Machine-learning estimates for materials that may not exist (not first-principles results)

With ML-r²SCAN+rVV10, we obtain for orthorhombic CaH2(001) deposited on tetragonal MoO2(101) (remark: this method failed a lab check) a work of separation of 1.9 J/m².

Calculations on orthorhombic NbB(010) deposited on tetragonal GeO2(100) with ML-r²SCAN+rVV10 (remark: this method failed a lab check) yield a work of separation of 3.6 J/m².

With ML-r²SCAN+rVV10, we obtain for I4/mmm In(110) on I41/amd TaBO4(110) (remark: this method failed a lab check) a work of separation of 0.6 J/m².

Calculations on α-GaGeTe(0001) deposited on tetragonal TiSb2(110) with ML-r²SCAN+rVV10 (remark: this method failed a lab check) yield a work of separation of 0.4 J/m².

With ML-r²SCAN+rVV10, we obtain for orthorhombic NbB(010) deposited on orthorhombic SrCaSn(101), lattice match 3 (remark: this method failed a lab check) a work of separation of 2.1 J/m².

With ML-r²SCAN+rVV10, we obtain for Fm-3m TbTe(100) on Pnnm OsP2(101) (remark: this method failed a lab check) a work of separation of 2.1 J/m².

Calculations on hexagonal InGaO3(0001) deposited on half-Heusler HoAuSn(110) with ML-r²SCAN+rVV10 (remark: this method failed a lab check) yield a work of separation of 2.1 J/m².

Calculations on P-3m1 CaMg2Sb2(0001) on I41/amd SrCu2O2(100) with ML-r²SCAN+rVV10 (remark: this method failed a lab check) yield a work of separation of 1.3 J/m².

Calculations on orthorhombic PdSi(101) deposited on fcc Cu(100) with ML-r²SCAN+rVV10 (remark: this method failed a lab check) yield a work of separation of 3.0 J/m².

With ML-r²SCAN+rVV10, we obtain for orthorhombic CsCuO(010) deposited on tetragonal AlGaAs2(100) [zincblende (110)], lattice match 3 (remark: this method failed a lab check) a work of separation of 0.3 J/m².

Calculations on C15 YRh2(100) deposited on tetragonal TaO2(100) with ML-r²SCAN+rVV10 (remark: this method failed a lab check) yield a work of separation of 2.5 J/m².

Calculations on P6/mmm BaAg5(10-10) on P4/mmm K2PdCl4(100) with ML-r²SCAN+rVV10 (remark: this method failed a lab check) yield a work of separation of 0.8 J/m².

Calculations on tetragonal CuAl2(110) deposited on tetragonal PdHg(101) with ML-r²SCAN+rVV10 (remark: this method failed a lab check) yield a work of separation of 2.5 J/m².

With ML-r²SCAN+rVV10, we obtain for P-6m2 NbN(10-11) on I4/mmm Na2HgO2(001), fit 2 (remark: this method failed a lab check) a work of separation of 3.5 J/m².

Calculations on AlB2-type YSi2(10-10) deposited on orthorhombic BaCO3(101), lattice match 2 with ML-r²SCAN+rVV10 (remark: this method failed a lab check) yield a work of separation of 0.5 J/m².

With ML-r²SCAN+rVV10, we obtain for fergusonite PrNbO4(010) deposited on tetragonal SrMoO4(001) (remark: this method failed a lab check) a work of separation of 1.5 J/m².

Calculations on fcc Pt(110) deposited on cubic KHgF3(100) with ML-r²SCAN+rVV10 (remark: this method failed a lab check) yield a work of separation of 1.7 J/m².

Calculations on cubic Mg3NF3(100) deposited on orthorhombic SrH2(011), lattice match 2 with ML-r²SCAN+rVV10 (remark: this method failed a lab check) yield a work of separation of 0.8 J/m².

With ML-r²SCAN+rVV10, we obtain for cubic Mo3Ga(100) deposited on tetragonal PtS(101) (remark: this method failed a lab check) a work of separation of 3.0 J/m².

With ML-r²SCAN+rVV10, we obtain for F-43m SiC(110) on I4/mmm Ba2HfS4(001) (remark: this method failed a lab check) a work of separation of 1.0 J/m².

Calculations on tetragonal SrMoO4(001) deposited on tetragonal Ga2AsP(001) [zincblende (100)] with ML-r²SCAN+rVV10 (remark: this method failed a lab check) yield a work of separation of 0.8 J/m².

Calculations on rhombohedral PrAlO3(11-20) deposited on tetragonal CuInSe2(110) with ML-r²SCAN+rVV10 (remark: this method failed a lab check) yield a work of separation of 1.0 J/m².

Calculations on tetragonal Sn(110) deposited on tetragonal AlInAs2(100) [zincblende (110)] with ML-r²SCAN+rVV10 (remark: this method failed a lab check) yield a work of separation of 1.0 J/m².

With ML-r²SCAN+rVV10, we obtain for B2 TiTc(110) deposited on cubic CsAu(110) (remark: this method failed a lab check) a work of separation of 1.6 J/m².

With ML-r²SCAN+rVV10, we obtain for α-MoGe2(100) deposited on monoclinic Pt6Si5(001) (remark: this method failed a lab check) a work of separation of 3.0 J/m².

With ML-r²SCAN+rVV10, we obtain for rhombohedral NaBiO3(0001) deposited on orthorhombic TiGe2(111) (remark: this method failed a lab check) a work of separation of 1.9 J/m².

With ML-r²SCAN+rVV10, we obtain for P63mc AlN(10-10) on F-43m AlSb(110) (remark: this method failed a lab check) a work of separation of 1.3 J/m².

Calculations on tetragonal TaP(101) deposited on cubic Gd2O3(110) with ML-r²SCAN+rVV10 (remark: this method failed a lab check) yield a work of separation of 1.7 J/m².

With ML-r²SCAN+rVV10, we obtain for ferroelectric orthorhombic HfO2(100) deposited on L12 VIr3(111) (remark: this method failed a lab check) a work of separation of 2.8 J/m².

With ML-r²SCAN+rVV10, we obtain for hexagonal MoC(10-10) deposited on monoclinic HfZrO4(10-2) [ferroelectric hafnia (210)] (remark: this method failed a lab check) a work of separation of 1.4 J/m².

Calculations on orthorhombic Ca2Si(100) deposited on tetragonal BiOBr(001) with ML-r²SCAN+rVV10 (remark: this method failed a lab check) yield a work of separation of 0.5 J/m².

With ML-r²SCAN+rVV10, we obtain for C15 ZrW2(111) deposited on cubic CsH(100) (remark: this method failed a lab check) a work of separation of 1.6 J/m².